At the ML-r2SCAN level, cubic HfAlSi [F4̄3m, no. 216] shows a Fermi-level density of states of 0.571 per eV per atom.
At the ML-r2SCAN level, Ta2CrPt9 [P4/mmm] (remark: probably metallic, and in good metals electrons carry most of the heat) shows a minimum lattice thermal conductivity κ_min of 0.84 W m-1 K-1.
According to ML-r²SCAN+rVV10, orthorhombic SrGe₁₀Te₉S₃ [Pmmn, no. 59] has a VB1–VB2 splitting of 0.004 eV.
At the ML-r²SCAN+U level, monoclinic magnesium dititanate [C2/c, no. 15] shows a phonon zero-point energy E_ZP of 74.1 meV atom⁻¹.
According to ML-r²SCAN+U shifted to the HSE06 gap, trigonal Mg₂SrO₃ [P3̄m1, no. 164] has an ordinary refractive index at 589 nm of 1.80.
According to ML-HSE06, ZnPt2O6 [P-31m] has an estimated E_g (with SOC) of 0.12 eV.
According to ML-r2SCAN, hexagonal HfFe₁₇Al [P6̄2m, no. 189] has an ε″ (interband, 0.75 eV) of 59.
At the ML-r²SCAN+rVV10 level, orthorhombic BaLuAgTeSe₂ [Cmcm, no. 63] shows a pressure derivative of the band gap of -12 meV/GPa.
According to ML-r2SCAN, CsH3F4 [R-3c] has an energy separation to the next conduction band of 2.18 eV.
At the ML-r2SCAN level, orthorhombic hafnium carbodiimide [Pbcn, no. 60] shows a pressure derivative of the band gap of 23 meV/GPa.
According to ML-r2SCAN, cubic ScZrCuGa [F4̄3m, no. 216] has an interconnect figure of merit ρλ of 22.6 ×10⁻¹⁶ Ω m².
According to ML-r2SCAN, tetragonal Y₁₅Ni₂Ge₉B [I4/mmm, no. 139] has a magnetization M of 0.001 μ_B/atom.